Formula & Symmetry & Case & Theory & Remark & Result \\
\hline
Pt & - & dilute Fe impurity & ML-r²SCAN & - & E$_{sol}$ relative to the pure solute element -1.36 eV \\
C12H8O14Sr2 & P-1 & - & ML-r²SCAN & - & hole eff. mass 7.5 m_0 \\
MnGaO$_{3}$ & C2/m & neutral O-site vacancy (V$_{O}$), under oxygen-rich conditions & ML-r²SCAN+U & - & E$_{form}$ 3.72 eV \\
In0.125Ga0.875P/Al0.5Ga0.5As0.0625P0.9375 on GaAs(001) & - & - & ML-HSE06 + SOC & this method failed a lab check & CBM of Al$_{0.5}$Ga$_{0.5}$As$_{0.0625}$P$_{0.9375}$ relative to In$_{0.125}$Ga$_{0.875}$P -0.21 eV \\
Mg3PaTiCuSn2O10 & P4/m & - & ML-r²SCAN & - & hole eff. mass 3.7 m_0 \\
Tl$_{2}$LaPuSe$_{4}$ & P2/m & temperature: 300 & ML-r²SCAN+rVV10 & - & isotopically pure average lattice thermal conductivity at 300 K (r2SCAN, BTE) 1.01 W/(m·K) \\
Li4Ca3Si2N6 & C2/m & (010) surface & ML-r²SCAN & - & ionization potential (IP) 2.92 eV \\
C$_{12}$H$_{11}$N$_{3}$O$_{7}$(01-1) & P-1 & from the bulk band edges & ML-r²SCAN+U & - & ionization potential (IP) 6.19 eV \\
Ba4Cd2In2S2O13 & Pbca & - & ML-r²SCAN & - & ε(0) 16.3 \\
amorphous Ta56Ni20Al14Nb10 oxide & - & - & ML-r²SCAN+rVV10 & a learned potential made the glass & density 6.60 g/cc \\
film of iron(110) on B-terminated rhenium diboride (0001) & - & - & ML-r²SCAN+rVV10 & this method failed a lab check & ideal work of separation 4.22 J/m2 \\
TlBaTaSe4 & P21/m & (013) surface & ML-r²SCAN & - & ionization potential (IP) 5.43 eV \\
ZnAl$_{10}$O$_{16}$ & R3m & Si atom occupying an Al lattice site (Si$_{Al}$) & ML-DD-RSH-CAM & further charges may be stable & donor level (0/1+) above E$_{v}$ 8.16 eV \\
Hf$_{3}$Nb/amorphous silica gate stack & - & - & ML-r²SCAN & a learned potential made the glass & work of adhesion W$_{ad}$ for rigid separation 3.33 J/m2 \\
β-(Al$_{x}$Ga$_{1-x}$)$_{2}$O$_{3}$ (x = 0.25)–β-Al$_{0.5}$In$_{0.25}$Ga$_{1.25}$O$_{3}$ heterointerface, coherently strained to (−201)-oriented β-Al$_{1.5}$In$_{0.5}$O$_{3}$ & - & - & an ML model of a dielectric-dependent hybrid + SOC & this method failed a lab check & CBM of β-Al$_{0.5}$In$_{0.25}$Ga$_{1.25}$O$_{3}$ relative to β-Al$_{0.5}$Ga$_{1.5}$O$_{3}$ -0.03 eV \\
Y$_{7}$Re$_{7}$As$_{2}$P$_{2}$O$_{2}$ & P4/mmm & - & ML-r²SCAN & - & E$_{f}$ -1.34 eV per atom \\
BaMgPF(10-10) & P6$_{3}$mc & - & ML-r²SCAN & - & ionization potential (IP) 3.65 eV \\
Mg$_{4}$CuIn$_{3}$ & P4/mmm & - & ML-r²SCAN, quasi-harmonic to first order & - & average linear CTE at 300 K (r2SCAN) 22.7 10⁻⁶/K \\
ZnFe$_{3}$Al$_{6}$Ni$_{2}$(001) & P4/nmm & - & ML-PBEsol & - & γ$_{surf}$ 1.27 J/m2 \\
amorphous Mo-Sr-W (31 at.% Sr and 14 at.% W, balance Mo) & - & - & ML-r²SCAN & a learned potential made the glass & formation energy E$_{f}$ 0.44 eV per atom \\
SrLaCuS$_{3}$ & Cmcm & - & ML-HSE06 & - & electronic dielectric constant 5.49 \\
PtS & P4$_{2}$/m & Br atom occupying a S lattice site (Br$_{S}$), growth conditions most conducive to defect formation & ML-r²SCAN with HSE06 band edges & further charges may be stable & defect formation energy E^f for a mid-gap Fermi level 1.69 eV \\
sodium(110)/zinc germanium nitride (120) junction & - & - & ML-r²SCAN+rVV10 & this method failed a lab check & ideal work of separation 1.47 J/m2 \\
CdBeTe$_{2}$ & Cm & 300 K & ML-r²SCAN & - & isotopically pure lattice thermal conductivity 6.1 W/(m·K) \\